Estimated by a model fitted to DFT

- cubic diindium trioxide, Ti–Mo defect pair (Ti_{In}–Mo_{In}): ML-HSE06 hybrid DFT pair binding energy for Mo_{In} (q = +1) + Ti_{In} (q = +1) -> (Mo_{In}-Ti_{In}) (q = +2) (positive means attraction) -0.29 eV
- diamond-cubic germanium, defect pair of vanadium at an interstitial site and substitutional Si: surrogate HSE06 hybrid DFT pair binding energy for Fermi energy at the conduction band edge (positive means attraction) 0.13 eV
- zinc-blende gallium(III) antimonide [No. 216], S–Fe defect pair (S_{Sb}–Fe_{Ga}): ML-predicted HSE06 hybrid DFT pair binding energy for Fe_{Ga} (q = -1) + S_{Sb} (q = +1) -> (Fe_{Ga}-S_{Sb}) (q = 0) (positive means attraction) 0.62 eV
- polar orthorhombic hafnium(IV) oxide [No. 29], Na–W defect pair (Na_{i}–W_{Hf}): surrogate HSE06 hybrid DFT pair binding energy for W_{Hf} (q = +2) + Na_{i} (q = +1) -> (W_{Hf}-Na_{i}) (q = +3) (positive means attraction) -0.02 eV
- hexagonal lanthanum sesquioxide [No. 164], vacancy–Cd defect pair (V_{O}–Cd_{La}): ML-HSE06 hybrid DFT pair binding energy for Cd_{La} (q = -1) + V_{O} (q = +1) -> (Cd_{La}-V_{O}) (q = 0) (positive means attraction) 0.57 eV
- zinc-blende GaAs [F-43m], Mo on Ga's site next to Zr on Ga's site: surrogate HSE06 hybrid DFT pair binding energy for neutral pair from neutral constituents (positive means attraction) 0.62 eV
- Cu2O [Pn-3m], N on O's site next to Te on O's site: ML-estimated HSE06 hybrid DFT pair binding energy for neutral pair from neutral constituents (positive means attraction) 0.42 eV
- cubic Y2O3 [Ia-3], Mn on Y's site next to interstitial Li: ML-predicted HSE06 hybrid DFT pair binding energy for Mn_{Y} (q = 0) + Li_{i} (q = +1) -> (Mn_{Y}-Li_{i}) (q = +1) (positive means attraction) 0.43 eV
- theta-aluminum(III) oxide, Ti–Sb defect pair (Ti_{Al}–Sb_{Al}): estimated HSE06 hybrid DFT pair binding energy for Sb_{Al} (q = -1) + Ti_{Al} (q = -1) -> (Sb_{Al}-Ti_{Al}) (q = -2) (positive means attraction) 0.25 eV
- anatase (titanium(IV) oxide), Li–N defect pair (Li_{i}–N_{O}): ML-predicted HSE06 hybrid DFT pair binding energy for Fermi level at the host's own trapped hole's level (positive means attraction) -2.07 eV
- wurtzite GaN [P63mc], Be on Ga's site next to P on Ga's site: ML-predicted HSE06 hybrid DFT pair binding energy for Fermi energy at the valence band edge (positive means attraction) 0.6 eV
- beta-trisilicon tetranitride [No. 176], C–Ba defect pair (C_{i}–Ba_{Si}): surrogate HSE06 hybrid DFT pair binding energy for Ba_{Si} (q = 0) + C_{i} (q = +1) -> (Ba_{Si}-C_{i}) (q = +1) (positive means attraction) 2.34 eV